CaZnIn4O8 (R3m, no. 160) was studied in ML-DFT (r2SCAN), where its effective mass of holes equals 4.9 m_0. Within ML-r2SCAN+rVV10, Na2TlCd2Cl7 (Imm2, no. 44) is found to have an effective mass of holes of 1.80 m_0. Within ML-DFT (r2SCAN), MgSc2AlBiSe7 (P3m1, no. 156) is found to have an effective mass of holes of 0.92 m_0. Ag2MnSnSe4 (Pmn2_1, no. 31) was studied in ML-r2SCAN+rVV10, where its effective mass of holes equals 1.06 m_0. Na3Ni2Sn2Bi3Se6O30 (C2/m, no. 12) was studied in ML-DFT (r2SCAN), where its effective mass of holes equals 6.9 m_0. LaHClF (R-3m, no. 166) was studied in ML-r2SCAN+rVV10, where its effective mass of holes equals 3.3 m_0. SrIrSeO6 (P312) was studied in ML-DFT (r2SCAN), where its effective mass of holes equals 4.3 m_0. Within ML-DFT (r2SCAN), Nd2CuTiO6 (P2_1/c, no. 14) is found to have an effective mass of holes of 2.62 m_0. CoPa2SnO8 (Cmmm, no. 65) was studied in ML-r2SCAN+U, where its effective mass of holes equals 6.2 m_0. Within ML-DFT (r2SCAN), Li8N2Se (I4_1md, no. 109) is found to have an effective mass of holes of 2.96 m_0. MnCr7(AsO4)8 (Pm, no. 6) was studied in ML-r2SCAN+U, where its effective mass of holes equals 8.9 m_0. LaAc2NpO8 (P2/m, no. 10) was studied in ML-DFT (r2SCAN), where its effective mass of holes equals 2.15 m_0.